Au(111) bonded to LaOBr(001) | ML-r2SCAN+rVV10 with HSE06 band edges | n-type Schottky barrier 2.13 eV
Pb(111) bonded to ZnO(10−10) | ML-r2SCAN+rVV10 with HSE06 band edges | n-type Schottky barrier -0.05 eV
TiAl(101) bonded to NaF(001) | ML-r2SCAN+rVV10 with HSE06 band edges | n-type Schottky barrier 2.47 eV
Pd(111) bonded to CaZrO3(001) | ML-r2SCAN+rVV10 with HSE06 band edges | n-type Schottky barrier 2.52 eV
Tl(0001) bonded to corundum-structured Ga2O3(11−20) | ML-r2SCAN+rVV10 with HSE06 band edges | n-type Schottky barrier 0.26 eV
W(110) bonded to KCl(110) | ML-r2SCAN+rVV10 with HSE06 band edges | n-type Schottky barrier 2.09 eV
Cu(001) bonded to CaWO4(001) | ML-r2SCAN+rVV10 with HSE06 band edges | n-type Schottky barrier 1.06 eV
Au(111) bonded to ThO2(111) | ML-r2SCAN+rVV10 with HSE06 band edges | n-type Schottky barrier 3.35 eV
Pb(111) bonded to Si-terminated La2SiO5(010) | ML-r2SCAN+rVV10 with HSE06 band edges | n-type Schottky barrier 2.20 eV
Fe(110) bonded to ZrSiO4(100) | ML-r2SCAN+rVV10 with HSE06 band edges | n-type Schottky barrier 1.98 eV
Y(0001) bonded to MgO(001) | ML-r2SCAN+rVV10 with HSE06 band edges | n-type Schottky barrier 1.97 eV
Fe(110) bonded to ZnTiO3(0001) | ML-r2SCAN+rVV10 with HSE06 band edges | n-type Schottky barrier 1.41 eV
Cr(110) bonded to LiF(110) | ML-r2SCAN+rVV10 with HSE06 band edges | n-type Schottky barrier 5.23 eV
V(110) on MgGa2O4(001) (spinel structure) | ML-r2SCAN+rVV10 with HSE06 band edges | n-type Schottky barrier 0.73 eV
Pt3Sn(111) bonded to SrF2(111) | ML-r2SCAN+rVV10 with HSE06 band edges | n-type Schottky barrier 4.11 eV
Au(001) on La2SiO5(100) (X1 oxyorthosilicate structure) | ML-r2SCAN+rVV10 with HSE06 band edges | n-type Schottky barrier 3.62 eV